Estimates, from a fitted model

Each compound, then its ML-estimated thermal conductivity [W/(m K)]
La$_{0.9}$B$_{0.1}$N: 2.26
Cd$_{4}$SiSn$_{3}$As$_{8}$: 3.00
GaSiTe$_{3}$: 1.06
BaF2(H2O)2: 1.39
Cu$_{0.18}$Hf$_{0.94}$Sn$_{0.06}$Se$_{2}$: 1.20
CuSc$_{0.6}$Sn$_{1.4}$S$_{4}$: 1.35
YSe$_{0.75}$Te$_{0.25}$: 12.8
SrHf2As2: 9.5
BaAg$_{2}$Te$_{4}$Sn: 0.480
TiBaTe$_{3}$: 0.53
BaFPbBiSe$_{3}$: 0.59
NaSi3Br5O4: 1.23
Ca$_{1.004}$Mg$_{0.982}$Fe$_{0.0107}$V$_{0.0003}$Mn$_{0.003}$C$_{2}$O$_{6}$: 5.7
Ba$_{2}$TiS$_{2}$Se$_{2}$: 0.66
Cd$_{0.77}$Ba$_{0.23}$F$_{2}$: 1.39
BaPtO3 (barium platinate): 4.04
Tl4Co7P6O24: 2.17
Cu$_{5}$As$_{2}$S$_{10}$: 2.20
Ba$_{4}$Bi$_{3}$S$_{8}$Cl: 0.59
Cd$_{0.8}$Sr$_{0.2}$F$_{2}$: 1.54
AlTlTe$_{2}$: 0.61
BaCr$_{2}$Se$_{4}$: 1.47
CeN$_{0.3}$As$_{0.7}$: 2.26
KO$_{6}$PrTi$_{2}$: 2.51
SrZrSe$_{3}$: 0.94
MgSi$_{0.25}$Ge$_{0.75}$N$_{2}$Gd$_{0.02}$O$_{0.03}$: 10.4
Se0.1S0.9: 1.69
Rb$_{2}$GeTeS: 0.64
Na3GaAs2: 1.67
NaCa$_{2}$Sn$_{2}$F$_{9}$: 1.08
Pm-3m RbBaF$_{3}$: 1.85
OSbSmTe$_{2}$: 1.10